GaNdO3(11-20) slab [R-3c], from the bulk band edges | ML-hybrid DFT (HSE06) (remark: 4f levels left out) | ionization potential 7.7 eV